# Estimates from a network trained on simulations for possibly hypothetical materials (not calculations)

1. SnGd2Al2O7 (No. 139): ML-r2SCAN spacing of the two lowest conduction bands in the spin channel of the CBM 0.31 eV